## CuF2 (space group No. 152), 300 K
ML-DFT (r2SCAN) results
isotopically pure lattice thermal conductivity: 2.93 W/m·K

## HfInPO6 (space group No. 163), 300 K
ML-DFT (r2SCAN) results
isotopically pure lattice thermal conductivity: 7.9 W/m·K

## KHoMo2O8 (space group Pbcn), at 300 K
ML-DFT (r2SCAN) results
isotopically pure lattice thermal conductivity: 1.23 W/m·K

## TiGe2O4 (space group No. 36), 300 K
ML-DFT (r2SCAN) results
isotopically pure lattice thermal conductivity: 5.4 W/m·K

## Li2TiO3 (space group C2/c), at 300 K
ML-DFT (r2SCAN) results
isotopically pure lattice thermal conductivity: 3.6 W/m·K

## FeHg2MgTe4 (space group No. 82), temperature: 300
ML-DFT (r2SCAN) results
direction-averaged phonon thermal conductivity of the isotopically pure crystal at 300 K from the Boltzmann transport equation with r2SCAN: 0.90 W/m·K

## Ga2TeSe2 (space group No. 109)
ML-DFT (r2SCAN) results
direction-averaged phonon thermal conductivity of the isotopically pure crystal at 300 K from the Boltzmann transport equation with r2SCAN: 3.07 W/m·K

## La4Si3O12 (space group No. 2)
ML-DFT (r2SCAN) results
direction-averaged phonon thermal conductivity of the isotopically pure crystal at 300 K from the Boltzmann transport equation with r2SCAN: 2.11 W/m·K

## MgAsN (space group No. 5), 300 K
ML-DFT (r2SCAN) results
isotopically pure lattice thermal conductivity: 10.4 W/m·K

## ZnCa2O3 (space group No. 164)
ML-DFT (r2SCAN) results
direction-averaged phonon thermal conductivity of the isotopically pure crystal at 300 K from the Boltzmann transport equation with r2SCAN: 3.13 W/m·K

## AgRb2Sb (space group No. 63), 300 K
ML-r²SCAN+rVV10 results
isotopically pure lattice thermal conductivity: 0.85 W/m·K

## Ag2FeSiS4 (space group Pc)
ML-DFT (r2SCAN) results
direction-averaged phonon thermal conductivity of the isotopically pure crystal at 300 K from the Boltzmann transport equation with r2SCAN: 0.66 W/m·K

## TcKF8 (space group No. 129), 300 K
ML-DFT (r2SCAN) results
isotopically pure lattice thermal conductivity: 0.72 W/m·K

## GeI2 (space group No. 227), 300 K
ML-DFT (r2SCAN) results
isotopically pure lattice thermal conductivity: 0.74 W/m·K

## W2Cr2ScO3F9 (space group No. 61), 300 K
ML-r²SCAN+U results
isotopically pure lattice thermal conductivity: 3.5 W/m·K

## BiAuCaSr (space group No. 129), 300 K
ML-DFT (r2SCAN) results
isotopically pure lattice thermal conductivity: 0.73 W/m·K

## AgRuO4 (space group P-1), at 300 K
ML-DFT (r2SCAN) results
isotopically pure lattice thermal conductivity: 2.20 W/m·K

## CaKSb2O12 (space group No. 135)
ML-DFT (r2SCAN) results
direction-averaged phonon thermal conductivity of the isotopically pure crystal at 300 K from the Boltzmann transport equation with r2SCAN: 1.73 W/m·K

## Ti3La4O12 (space group No. 155)
ML-DFT (r2SCAN) results
direction-averaged phonon thermal conductivity of the isotopically pure crystal at 300 K from the Boltzmann transport equation with r2SCAN: 1.99 W/m·K

## Y3ZnCd3In4BiSe16 (space group I-4)
ML-r²SCAN+rVV10 results
direction-averaged phonon thermal conductivity of the isotopically pure crystal at 300 K from the Boltzmann transport equation with r2SCAN: 0.63 W/m·K

## CsZn2BO4 (space group I-42m), temperature: 300
ML-DFT (r2SCAN) results
direction-averaged phonon thermal conductivity of the isotopically pure crystal at 300 K from the Boltzmann transport equation with r2SCAN: 5.5 W/m·K

## Zn2Gd2GeO7 (space group No. 113), 300 K
ML-DFT (r2SCAN) results
isotopically pure lattice thermal conductivity: 2.93 W/m·K

## Zn4As2BrCl (space group No. 2), temperature: 300
ML-r²SCAN+rVV10 results
direction-averaged phonon thermal conductivity of the isotopically pure crystal at 300 K from the Boltzmann transport equation with r2SCAN: 0.89 W/m·K

## BiVCaSrO6 (space group No. 7)
ML-DFT (r2SCAN) results
direction-averaged phonon thermal conductivity of the isotopically pure crystal at 300 K from the Boltzmann transport equation with r2SCAN: 1.43 W/m·K

## C4H7N5O2 (space group No. 70), 300 K
ML-DFT (r2SCAN) results
isotopically pure lattice thermal conductivity: 2.35 W/m·K

## ZrP2S6 (space group No. 146), temperature: 300
ML-r²SCAN+rVV10 results
direction-averaged phonon thermal conductivity of the isotopically pure crystal at 300 K from the Boltzmann transport equation with r2SCAN: 4.6 W/m·K

## BaZnF4 (space group I41/a), at 300 K
ML-DFT (r2SCAN) results
isotopically pure lattice thermal conductivity: 1.20 W/m·K

## BeCu2GeSeS3 (space group No. 8)
ML-DFT (r2SCAN) results
direction-averaged phonon thermal conductivity of the isotopically pure crystal at 300 K from the Boltzmann transport equation with r2SCAN: 8.5 W/m·K

## Hf7Pt2Y2Er9SmGe2SiO42 (space group No. 12), temperature: 300
ML-DFT (r2SCAN) results
direction-averaged phonon thermal conductivity of the isotopically pure crystal at 300 K from the Boltzmann transport equation with r2SCAN: 2.50 W/m·K

## Cs3BP2 (space group No. 15), 300 K
ML-r²SCAN+rVV10 results
isotopically pure lattice thermal conductivity: 0.52 W/m·K

## Rb2SiS3 (space group No. 2), 300 K
ML-r²SCAN+rVV10 results
isotopically pure lattice thermal conductivity: 0.66 W/m·K

## TiSe2O6 (space group No. 56), temperature: 300
ML-DFT (r2SCAN) results
direction-averaged phonon thermal conductivity of the isotopically pure crystal at 300 K from the Boltzmann transport equation with r2SCAN: 1.54 W/m·K